Ag3NbTe2S2 (space group Cmm2)
functional: ML-r2SCAN and r2SCAN+rVV10
largest ω_LO among the polar modes: 397 cm⁻¹

CaTiO3 (space group No. 160)
functional: ML-r2SCAN meta-GGA
elastic stiffness C33: 257 GPa